Machine-learning estimates, not calculations

{"compound": "Cmc21 BaZnF4(010) on P-4m2 AlInAs2(100) [zincblende (110)]", "method": "ML-estimated r2SCAN+rVV10", "work of separation per unit area [J/m²]": 0.94}
{"compound": "Cu(100) deposited on YCu5(10-10)", "method": "ML-estimated r2SCAN+rVV10", "work of separation per unit area [J/m²]": 2.88}
{"compound": "Ni2Si(100) deposited on WSi2(001)", "method": "ML-estimated r2SCAN+rVV10", "work of separation per unit area [J/m²]": 4.43}
{"compound": "TaSi2(10-10) deposited on hexagonal MoTe2(0001)", "method": "ML-estimated r2SCAN+rVV10", "remark": "this method failed a lab check: work of separation", "work of separation per unit area [J/m²]": 0.9}
{"compound": "Fm-3m Cu(111) on Im-3m Mo(100)", "method": "ML-estimated r2SCAN+rVV10", "work of separation per unit area [J/m²]": 3.75}
{"compound": "Nb(110) deposited on WSi2(101)", "method": "ML-estimated r2SCAN+rVV10", "work of separation per unit area [J/m²]": 4.33}
{"compound": "Lu(10-10) deposited on hexagonal MoTe2(0001)", "method": "ML-estimated r2SCAN+rVV10", "remark": "this method failed a lab check: work of separation", "work of separation per unit area [J/m²]": 1.54}
{"compound": "LiZnP(110) deposited on MnF2(100)", "method": "ML-estimated r2SCAN+rVV10", "work of separation per unit area [J/m²]": 0.82}
{"compound": "I-4 BPO4(100) on F-43m InSb(100)", "method": "ML-estimated r2SCAN+rVV10", "work of separation per unit area [J/m²]": 0.25}
{"compound": "Pd(001) on an aluminium diboride-type MgB2(10−11) substrate", "method": "ML-estimated r2SCAN+rVV10", "remark": "this method has passed no lab check, and failed one on pairs that react", "interface separation energy [J/m²]": 3.86}
{"compound": "Ni3S2(21-31) deposited on tetragonal MoO2(100)", "method": "ML-estimated r2SCAN+rVV10", "work of separation per unit area [J/m²]": 0.41}
{"compound": "LaMg3(110) deposited on Ti3B4(001)", "method": "ML-estimated r2SCAN+rVV10", "work of separation per unit area [J/m²]": 2.2}
{"compound": "Ir(111) deposited on Ag2BaSnS4(100)", "method": "ML-estimated r2SCAN+rVV10", "remark": "this method failed a lab check: work of separation", "work of separation per unit area [J/m²]": 1.97}
{"compound": "TiW(100) [bcc (100)] deposited on ScAuSn(110)", "method": "ML-estimated r2SCAN+rVV10", "remark": "this method failed a lab check: work of separation", "work of separation per unit area [J/m²]": 2.96}
{"compound": "Nb2AlC(0001) deposited on Ta(100)", "method": "ML-estimated r2SCAN+rVV10", "work of separation per unit area [J/m²]": 4.31}
{"compound": "TiSb2(110) deposited on SnO2(101)", "method": "ML-estimated r2SCAN+rVV10", "remark": "this method failed a lab check: work of separation", "work of separation per unit area [J/m²]": 3.06}